# Learned estimates of DFT results for known or invented materials

- Sr2MgAs2 (Cmc21): ML-r²SCAN+rVV10 conduction-band effective mass 0.36 mₑ
- amorphous AlSiMgOx (Al:Si:Mg = 50:46:4): ML-hybrid DFT (HSE06) (remark: a learned potential made the glass) estimated band gap including tail states 5.62 eV
- TiAl(101) on SrSnO3(001) (orthorhombic perovskite structure): ML-r²SCAN+rVV10 (remark: this method failed a lab check) work of separation W_sep 3.34 J/m2
- Nd3TiTaO9 (P21): ML-DFT (r2SCAN) conduction-band effective mass 3.9 mₑ